Estimates, from a fitted model

# ML-estimated formation enthalpy [eV/atom]; ML-estimated Debye temperature [kelvin]; ML-estimated average volume per atom [Å³ per atom]
BaHfRh3 | -0.62, 205, 19.21
Sr3In4O9 [R-3m, no. 166] | -2.37, 370, 14.34
Ti7Si3 | -0.68, 558, 15.76
Co3Sn4 | -0.10, 317, 17.45
YSiPt | -1.22, 303, 18.38
ZnF3 | -2.06, 347, 12.13
SmOF | -4.18, 395, 14.15
EuIr2 | -0.58, 216, 18.29
Li2Mo3O10 | -2.09, 336, 12.95
Co2TiPb | -0.18, 307, 14.56
Pt3As | -0.24, 205, 15.31
NiAlSiO4F | -2.87, 722, 9.88
NbTl | 0.13, 229, 20.5
NiSb3 | -0.17, 239, 23.1
ZnO6 | -0.29, 326, 12.66
BaO6 [P21/m, no. 11] | -0.83, 220, 15.68